Estimates from a network trained on simulations (not simulated directly):

We ran ML-DFT-HSE06 on CuInSb2S5 [P1] and found that its estimated E_gap is 1.58 eV.
When SnPbIBr3 [Pc] is calculated with an ML model of an optimally tuned hybrid with spin-orbit coupling, the estimated E_gap is 3.20 eV.
When CaSn(SO4)2 [P-3m1] is calculated with ML-DFT-HSE06, the estimated E_gap is 4.90 eV.
We ran ML-DFT-HSE06 on C₈H₂LaCl₂O₄ [P2₁/c] and found that its estimated E_gap is 3.71 eV.
We ran ML-DFT-HSE06 on BaMgLaTlO5 [Ima2] and found that its estimated E_gap is 2.39 eV.
We ran ML-DFT-HSE06 on CsNbO(P₂O₇) [P2₁/c] and found that its estimated E_gap is 4.94 eV.
When K₃Zr(SO₄)F₅·H₂O [P2₁/c] is calculated with ML-DFT-HSE06, the estimated E_gap is 7.30 eV.
We ran ML-GW (G0W0@r2SCAN) on V₂Bi₂PdS₈ [R-3m] and found that its estimated E_gap is 0.68 eV.
We ran ML-DFT-HSE06 on MgGeH₂F₂ [Cm] and found that its estimated E_gap is 3.88 eV.
We ran ML-HSE06+D3 on In₇GaSb₂₄Te₄₈ [Cm] and found that its estimated E_gap is 0.59 eV.
We ran ML-DFT-HSE06 on Ga₂SbAs [Pmc2₁] and found that its estimated E_gap is 0.71 eV.
We ran ML-DFT-HSE06 on Zn₃V₄(AsO₄)₆ [P6₃mc] and found that its estimated E_gap is 3.10 eV.
When Hg4TeO3 [Pmm2] is calculated with ML-HSE06+D3, the estimated E_gap is 0.00 eV.
When Ba₁₁GeTa₈O₃₂ [P2] is calculated with ML-DFT-HSE06, the estimated E_gap is 3.06 eV.
We ran ML-DFT-HSE06 on RbLi4V3F12 [Im-3] and found that its estimated E_gap is 0.06 eV.
We ran ML-DFT-HSE06 on C₈H₈Cu₃Li₂O₁₆ [P-1] and found that its estimated E_gap is 3.84 eV.
When ZrGa₃SnAsIr [P2₁/c] is calculated with ML-GW (G0W0@HSE06), the estimated E_gap is 0.20 eV.
We ran ML-DFT-HSE06 on Ra₃Sr₃GdErSb₆ [Cc] (remark: 4f levels left out) and found that its estimated E_gap is 0.95 eV.
When Rb₂PbPuCl₈ [P2/m] is calculated with ML-DFT-HSE06, the estimated E_gap is 1.82 eV.
We ran ML-DFT-HSE06 on CsScF4 [Ama2] and found that its estimated E_gap is 8.57 eV.
When C₁₂H₂₂O₄ [P-1] is calculated with ML-DFT-HSE06, the estimated E_gap is 6.76 eV.
We ran ML-DFT-HSE06 on Ba₂MoN₃ [P-1] and found that its estimated E_gap is 1.44 eV.
When Cs₃VO₂S₂ [Imm2] is calculated with ML-DFT-HSE06, the estimated E_gap is 3.51 eV.
When FrPtTlSb₂ [Cmcm] is calculated with ML-DFT-HSE06, the estimated E_gap is 0.00 eV.
We ran ML-DFT-HSE06 on Sr₃AlV₁₂O₃₂ [P1] and found that its estimated E_gap is 2.07 eV.
We ran ML-DFT-HSE06 on MgAsS₃ [R-3] and found that its estimated E_gap is 3.01 eV.
When MgZnAuIrTeO₈ [P2₁] is calculated with ML-DFT-HSE06, the estimated E_gap is 1.52 eV.
We ran ML-DFT-HSE06 on C15H15N2RuS [P-1] and found that its estimated E_gap is 2.70 eV.
We ran ML-DFT-HSE06 on KBiTi₂O₆ [R3] and found that its estimated E_gap is 4.01 eV.
When CsTa₂Cl₁₁ [P-1] is calculated with ML-DFT-HSE06, the estimated E_gap is 3.95 eV.
When K₂USnSe₄ [P2/m] is calculated with ML-DFT-HSE06, the estimated E_gap is 1.67 eV.
We ran ML-QSGW on Ag₂MgGeTe₄ [I-4] and found that its estimated E_gap is 1.51 eV.